Task: estimate the ML-r2SCAN meta-GGA result for hexagonal RbS2Sc (P63/mmc).
Answer: mean lattice thermal conductivity with one isotope of each element at 300 K by the Boltzmann equation in r2SCAN 4.6 W/(m K)

Q: What does ML-r2SCAN meta-GGA give for triclinic B8C8Cu3Li2 (P-1) (300 K)?
A: The isotopically pure lattice thermal conductivity is 14.2 W/(m K).

Q: What does ML-r2SCAN+rVV10 give for orthorhombic IrS3Sc (I212121) (300 K)?
A: The isotopically pure lattice thermal conductivity is 8.8 W/(m K).

Q: What does ML-r2SCAN+rVV10 give for orthorhombic Au2BaO4Sn (C2221) (300 K)?
A: The isotopically pure lattice thermal conductivity is 2.26 W/(m K).

Task: estimate the ML-r2SCAN meta-GGA result for orthorhombic AlMgO6SiTl (P212121) (300 K).
Answer: isotopically pure lattice thermal conductivity 3.3 W/(m K)

Task: estimate the ML-r2SCAN meta-GGA result for trigonal GaNO3Zn3 (P3m1) (temperature: 300).
Answer: mean lattice thermal conductivity with one isotope of each element at 300 K by the Boltzmann equation in r2SCAN 50 W/(m K)

Q: What does ML-r2SCAN meta-GGA give for tetragonal AgGaMg2Te4 (I-42m)?
A: The mean lattice thermal conductivity with one isotope of each element at 300 K by the Boltzmann equation in r2SCAN is 2.93 W/(m K).

Q: What does ML-r2SCAN+rVV10 give for tetragonal ordered Cd0.2Zn0.8S (I-4m2)?
A: The mean lattice thermal conductivity with one isotope of each element at 300 K by the Boltzmann equation in r2SCAN is 13.4 W/(m K).

Q: What does ML-r2SCAN+U give for monoclinic Ca3HfO12Pd2Zn3 (C2) (300 K)?
A: The isotopically pure lattice thermal conductivity is 5.4 W/(m K).

Q: What does ML-r2SCAN meta-GGA give for tetragonal Rh5Sb5V4 (I-4) (temperature: 300)?
A: The mean lattice thermal conductivity with one isotope of each element at 300 K by the Boltzmann equation in r2SCAN is 11.0 W/(m K).

Q: What does ML-r2SCAN+rVV10 give for monoclinic Bi4Cd2K6NaSbSr2 (C2/m) (temperature: 300)?
A: The mean lattice thermal conductivity with one isotope of each element at 300 K by the Boltzmann equation in r2SCAN is 0.58 W/(m K).

Q: What does ML-r2SCAN+rVV10 give for trigonal magnesium fluorosulfate (P-3) (300 K)?
A: The isotopically pure lattice thermal conductivity is 2.19 W/(m K).

Task: estimate the ML-r2SCAN meta-GGA result for triclinic C18H17ClN2O2 (P-1) (300 K).
Answer: isotopically pure lattice thermal conductivity 1.49 W/(m K)

Task: estimate the ML-r2SCAN meta-GGA result for trigonal AlAsBaO (P321) (300 K).
Answer: isotopically pure lattice thermal conductivity 4.9 W/(m K)

Task: estimate the ML-r2SCAN meta-GGA result for rhombohedral ordered Na0.75Li0.25SbO3 (R3c) (temperature: 300).
Answer: mean lattice thermal conductivity with one isotope of each element at 300 K by the Boltzmann equation in r2SCAN 4.3 W/(m K)

Q: What does ML-r2SCAN+rVV10 give for orthorhombic digallium trisulfide (Imm2) (300 K)?
A: The isotopically pure lattice thermal conductivity is 13.0 W/(m K).

Q: What does ML-r2SCAN+U give for orthorhombic K2Na2NiO3 (Ama2) (300 K)?
A: The isotopically pure lattice thermal conductivity is 1.35 W/(m K).

Q: What does ML-r2SCAN meta-GGA give for tetragonal ordered AgMg0.125Zn1.875AlO4 (I-4) (300 K)?
A: The isotopically pure lattice thermal conductivity is 2.21 W/(m K).

Task: estimate the ML-r2SCAN meta-GGA result for trigonal N2O2SiSm2 (P-3m1).
Answer: mean lattice thermal conductivity with one isotope of each element at 300 K by the Boltzmann equation in r2SCAN 6.7 W/(m K)

Task: estimate the ML-r2SCAN meta-GGA result for MgB2S4 (I-4) (temperature: 300).
Answer: mean lattice thermal conductivity with one isotope of each element at 300 K by the Boltzmann equation in r2SCAN 11.0 W/(m K)

Task: estimate the ML-r2SCAN meta-GGA result for rhombohedral Al10MgO16 (R3m).
Answer: mean lattice thermal conductivity with one isotope of each element at 300 K by the Boltzmann equation in r2SCAN 25.6 W/(m K)

Task: estimate the ML-r2SCAN+rVV10 result for zinc-blende aluminium antimonide.
Answer: mean lattice thermal conductivity with one isotope of each element at 300 K by the Boltzmann equation in r2SCAN 61 W/(m K)

Task: estimate the ML-r2SCAN+U result for Ag2GaTmO4 (P-3m1) (at 300 K).
Answer: isotopically pure lattice thermal conductivity 9.8 W/(m K)

Q: What does ML-r2SCAN+rVV10 give for cubic BeMg15S16 (I-43m) (300 K)?
A: The isotopically pure lattice thermal conductivity is 17.8 W/(m K).